A fitted model's guesses for known or invented materials (not simulated directly):

[ML-DFT (r2SCAN)] Ba5LaNi4 [C2/m]: interband ε_2 at 1.25 eV = 18.7
[ML-DFT (r2SCAN)] intermetallic Sm4SnBi [C2/m]: interband ε_2 at 1.25 eV = 20.2
[ML-r2SCAN+rVV10] Hf4AlC2S [P-62m]: interband ε_2 at 1.25 eV = 26.4
[ML-r2SCAN+U] Ca3Fe2TiO9 (calcium iron titanium oxide) [Pmma]: interband ε_2 at 1.25 eV = 5.15
[ML-DFT (r2SCAN)] intermetallic Sc2AuZn2 [P2/c]: interband ε_2 at 1.25 eV = 27.9
[ML-DFT (r2SCAN)] Ca3La3Zr3Zn3Bi2 [P63/m]: interband ε_2 at 1.25 eV = 25.4
[ML-DFT (r2SCAN)] intermetallic Mg3RhPd2 [P4/mmm]: interband ε_2 at 1.25 eV = 25.9
[ML-DFT (r2SCAN)] Ti3PtGa2C2 [P3m1]: interband ε_2 at 1.25 eV = 26.1
[ML-DFT (r2SCAN)] Sr4Os2Al3 [C2/m]: interband ε_2 at 1.25 eV = 18.6
[ML-DFT (r2SCAN)] Sr2CuSnPt3F3 [C2/m]: interband ε_2 at 1.25 eV = 8.9
[ML-DFT (r2SCAN)] Mg6Ag5Sn [Cmmm]: interband ε_2 at 1.25 eV = 39.4
[ML-DFT (r2SCAN)] Hf10Si3N6 [I422]: interband ε_2 at 1.25 eV = 31.1
[ML-DFT (r2SCAN)] HfTiMnNiSi2 [P21/m]: interband ε_2 at 1.25 eV = 30.3
[ML-DFT (r2SCAN)] Pd5ScSe (palladium scandium selenide) [P4/mmm]: interband ε_2 at 1.25 eV = 34.8
[ML-DFT (r2SCAN)] Ca8In9Sn16Pt3Rh4 [P-4m2]: interband ε_2 at 1.25 eV = 26.6
[ML-r2SCAN+rVV10] La3ScTe4 (lanthanum scandium telluride) [Cmmm]: interband ε_2 at 1.25 eV = 2.73
[ML-DFT (r2SCAN)] Ca2SbPt2Ga3 [Cm]: interband ε_2 at 1.25 eV = 21.4
[ML-DFT (r2SCAN)] intermetallic Ba3PtAu3 [Imm2]: interband ε_2 at 1.25 eV = 13.1
[ML-DFT (r2SCAN)] AlZr4Zn [P4/mmm]: interband ε_2 at 1.25 eV = 30.7
[ML-DFT (r2SCAN)] La3Y6Ge8Pd12Pt4 [P-3m1]: interband ε_2 at 1.25 eV = 22.8
[ML-DFT (r2SCAN)] Sr2Ag4Ni3Ti [P-3m1]: interband ε_2 at 1.25 eV = 24.9
[ML-DFT (r2SCAN)] intermetallic Y7MnCo2Mo14 [P63/mmc]: interband ε_2 at 1.25 eV = 44.4
[ML-DFT (r2SCAN)] Ba8RhAl2 [C2/m]: interband ε_2 at 1.25 eV = 20.4
[ML-DFT (r2SCAN)] intermetallic La2Pd3AgGa4 [P-4m2]: interband ε_2 at 1.25 eV = 24.1